{"compound": "Fd-3m LaRh2(110) on R-3 MgPSe3(0001)", "method": "ML-r2SCAN+rVV10 with HSE06 band edges", "remark": "this method failed a lab check", "Schottky barrier height for electrons [eV]": 1.30}